Machine-learning estimates, not calculations

Within estimated r2SCAN+rVV10, I4/mcm Fe2B(001) on P21/c La2SiO5(100) (remark: this method failed a lab check: work of separation) is found to have a work of separation of 1.3 J/m².
Within estimated r2SCAN+rVV10, bcc Ta(100)/hexagonal TiSe(10-10) is found to have a work of separation of 2.81 J/m².